formula; method; remark; interface separation energy [J m-2]
Na(110) on YB2(10−11) (aluminium diboride structure); ML-r2SCAN+rVV10; this method failed a lab check; 0.98
Na(110) on Ti-ended Ti2SC(0001) (211 MAX structure); ML-r2SCAN+rVV10; this method failed a lab check; 1.47
Ni(111) coating on Ta-terminated aluminium diboride-type TaB₂(0001); ML-r2SCAN+rVV10; this method failed a lab check; 5.60
Ni(001) on Li2O(110) (antifluorite structure); ML-r2SCAN+rVV10; this method failed a lab check; 1.53
Sb(0001) on IrO2(100) (rutile structure); ML-r2SCAN+rVV10; this method failed a lab check; 1.60
Ir(001) on Li2SiO3(100) (lithium metasilicate structure); ML-r2SCAN+rVV10; this method failed a lab check; 0.75
Ga(010) coating on Co2Si-type Ni₂Si(210); ML-r2SCAN+rVV10; this method failed a lab check; 2.62
Tl(0001) coating on rhombohedral oxyfluoride-type YOF(0001); ML-r2SCAN+rVV10; this method failed a lab check; 0.32
Co(0001) on IrSi(011) (MnP structure); ML-r2SCAN+rVV10; this method failed a lab check; 3.66
Au(111) coating on Hf-terminated orthorhombic perovskite-type SrHfO₃(101); ML-r2SCAN+rVV10; this method failed a lab check; 1.02
Cd(0001) coating on orthorhombic perovskite-type NaTaO₃(010); ML-r2SCAN+rVV10; this method failed a lab check; 0.45
Pt(001) coating on fluorite-type NiSi₂(111); ML-r2SCAN+rVV10; this method failed a lab check; 4.41
CuZn(110) coating on X1 oxyorthosilicate-type La₂SiO₅(−101); ML-r2SCAN+rVV10; this method failed a lab check; 0.86
TiAl(101) coating on fluorite-type SrF₂(110); ML-r2SCAN+rVV10; this method failed a lab check; 0.66
Sb(0001) coating on wolframite-type ZnWO₄(010); ML-r2SCAN+rVV10; this method failed a lab check; 0.35
Tl(0001) coating on Ti-terminated 211 MAX-type Ti₂GaC(0001); ML-r2SCAN+rVV10; this method failed a lab check; 2.44